# ML estimates (not first-principles results)

When Sr₂HfMo₃O₁₃ [C2/c, no. 15] is calculated with ML-r2SCAN, the bulk modulus B is 62 GPa.